# ML estimates for known or invented materials

formula	space group	case	method	remark	result
a-Zr20.8Ga16.2Al4.6O29.2N29.2	-	-	ML-r2SCAN	a learned potential made the glass	static dielectric constant 20.9
Ir5O30Ta9(100) surface	#5	-	an ML model of the study of adsorption in HSE06 (starting from r2SCAN's structures)	-	NH3 adsorption energy (HSE06) -2.15 eV
amorphous SiO2/HfO2 with an oxide layer of Ho	-	-	ML-r2SCAN	a learned potential made the glass; this method failed a lab check; the HfO2 is largely crystalline	ΔVth -0.340 V
amorphous Ti38Ta31W31 oxide	-	-	ML-r2SCAN+rVV10	a learned potential made the glass	Young's modulus of elasticity 69 GPa
Ni2Si/Cd2SeTe(001) Schottky junction	-	-	ML-r2SCAN	-	energy per unit interface area 1.48 J/m2
LiHf6Zr10O29N	P1	-	ML-r2SCAN	-	predicted electronic band gap 1.23 eV
CuInMgNi(111) surface	#216	-	ML-r2SCAN	-	work function 3.63 eV
CaBe2Ge2-type GdIr2Si2	-	-	ML-r2SCAN	-	shear elastic modulus 73 GPa
C2Li2MgO6	#176	temp. 300 K	ML-r2SCAN	-	lattice thermal conductivity κl in the absence of isotopic disorder 4.5 W/(m K)
a-Ca-Al-Ti-La-O (cation ratio Ca:Al:Ti:La = 52:25:19:4)	-	-	ML-r2SCAN with HSE06's shift	a learned potential made the glass; this method failed a lab check	predicted Tauc band gap 4.86 eV
HoNaO6Ti2	#31	neutral oxygen monovacancy (V_O), oxygen chemical potential at its upper limit	ML-r2SCAN	-	formation energy 5.64 eV
amorphous Ti/Pb-doped Ta2O5 (14 cation % Ti and 5 cation % Pb)	-	-	ML-r2SCAN+rVV10	a learned potential made the glass	volumetric mass density 7.19 g/cm3
amorphous SiO2/HfO2 stack with a layer of scandium oxide at a cation areal density of 10.9×10¹⁴ cm⁻²	-	-	ML-r2SCAN	a learned potential made the glass; this method failed a lab check; the HfO2 is largely crystalline	ΔVth -0.118 V
a-Si24.5Y7.1Ta3.9O54.8N9.7	-	-	ML-r2SCAN	a learned potential made the glass	E_form -2.76 eV atom⁻¹
Ba2Mg2Be2GeO8	R-3	-	ML-r2SCAN	without LO-TO splitting	highest optical phonon frequency at Γ 845 cm^-1
Au alloyed with Al (T = 550 K)	-	-	ML-r2SCAN	-	free energy of grain boundary segregation -0.29 eV